These calculated values have been blurred a little, so none is exact.

For Si0.34375Ge0.65625/Ge0.9375Sn0.0625 on Ge(001), approximate HSE06 + SOC gives the E_v(first layer) - E_v(second layer) as about 0.0 eV.
In this work, the E_b for neutral pair from neutral constituents (energy cost of separating the pair) for Cl on Se's site next to a vacancy of Zn in zinc-blende ZnSe (F-43m) at the approximate DFT-HSE06 level is about 2.41 eV.
The approximate DFT-HSE06 data give the charge-state transition level (0/-2) under the CBM for the C–S complex (C_{O}–S_{O}) in monoclinic HfO₂ (remark: a level of C_O–S_O may be missing) as 1.79 eV.
The approximate r²SCAN with HSE06 band edges result for the barrier height Φ_Bp of crystalline AuTc on top of amorphous ZrO₂, with 7 interfacial O atoms per nm² (remark: a learned potential made the glass; doubtful) is 2.62 eV.
For diffusion of Ru-site Mn via Ru vacancies in hexagonal Ru (P6₃/mmc, hcp), the approximate DFT-r2SCAN solute-vacancy binding energy (positive when binding is favorable) is 0.2 eV.
Result for Ga on Si's site next to Zr on Si's site in alpha-quartz SiO2 (P3221), approximate PBE0 level, E_b for (Ga_{Si}–Zr_{Si})′ formed from Ga_{Si}′ + Zr_{Si}× (energy cost of separating the pair): about -0.25 eV.
[approximate r²SCAN+rVV10 with HSE06 band edges] The E_c(top layer) - E_c(bottom layer) for a GeSe/InSe van der Waals heterostructure is 0.5 eV.
This section concerns a W₀.₇₅Mo₀.₂₅Se₂/HfNCl van der Waals heterostructure (remark: this method failed a lab check: barrier for holes), whose E_v(bottom layer) - E_v(top layer) in approximate r²SCAN+rVV10 with HSE06 band edges is -1.9 eV.
This section concerns the C–Li complex (C_{Ge}–Liᵢ) in diamond-cubic Ge (Fd3̄m), whose E_b for (C_{Ge}–Liᵢ)• formed from C_{Ge}× + Liᵢ• (energy cost of separating the pair) in approximate DFT-r2SCAN is 0.16 eV.
